Properties predicted by machine learning for known or invented materials (not simulated directly).

[ML-r2SCAN] Ti2In5/InGaAs2(110) Schottky junction: interfacial energy = 0.67 J/m²